compound	symmetry	method	estimated dE_g^dir/d ln V [eV]
tetragonal PtNiTi2Li2Si2	P-4m2	ML-r2SCAN	-0.76